# Learned estimates of DFT results for materials that may not exist

We ran ML-PBEsol+SOC on Ti3WB4 (titanium tungsten boride) [No. 176] and found that its phonon-limited resistivity at 300 K is 15.7 μΩ cm.
We ran ML-r2SCAN on Bi4CdTe7 (bismuth cadmium telluride) [No. 164] and found that its electron effective mass is 0.247 electron masses.
When BaY12Al6 intermetallic [No. 204] is calculated with ML-r2SCAN, the formation energy is -0.23 eV per atom.
We ran ML-r2SCAN on ZnS(110) with a Nb3In overlayer and found that its interface energy is 0.48 J/m².
We ran ML-DD-RSH-CAM on H_i in Lu6WO12 (lutetium tungsten oxide) [No. 148] (remark: further charges may be stable) and found that its transition level above valence band (+1/0) is 4.17 eV.
When the tetragonal FePt(100)/tetragonal BaTe3(100) interface is calculated with ML-r2SCAN+rVV10 with HSE06 band edges (remark: this method failed a lab check), the electron barrier is 0.98 eV.
We ran ML-r2SCAN+rVV10 with HSE06 band edges on Sn_In in ordered InAs0.75P0.25 [No. 25] (at the allowed chemical potentials that minimize its formation energy) (remark: further charges may be stable) and found that its formation energy with Fermi level in mid gap is -0.23 eV.
When Te on Ba's site in Ba2TeSe [P3m1] is calculated with ML-r2SCAN+rVV10 with HSE06 band edges (remark: further charges may be stable), the transition level above valence band (0/-1) is 1.59 eV.
When Sr2MnSi2O7 [No. 15] is calculated with ML-r2SCAN+U, the shear modulus is 39.3 GPa.
When Sr2LaZn9 intermetallic [No. 166] is calculated with ML-r2SCAN, the bulk modulus is 58 GPa.
When Zr2Ge2Al [No. 127] is calculated with ML-r2SCAN, the plasma frequency is 3.38 eV.
We ran ML-PBEsol+SOC on Nb3Cu4Si4 (niobium copper silicide) [No. 71] and found that its phonon-limited resistivity at 300 K is 46.4 μΩ cm.
We ran ML-HSE06 on RbCa23Zr3TaO32 [No. 42] and found that its electronic permittivity is 3.26.
We ran ML-r2SCAN on Sr10V6O25 (strontium vanadium oxide) [No. 174] and found that its estimated band gap is 2.47 eV.
We ran ML-r2SCAN+rVV10 with HSE06 band edges on the cubic Au(111)/orthorhombic Ag2SiO3(001) interface (remark: this method failed a lab check) and found that its electron barrier is 0.86 eV.
We ran ML-r2SCAN+rVV10 on Ru(0001) on Mo2N(100) (anti-anatase structure) (remark: this method failed a lab check) and found that its work of separation is 4.32 J/m².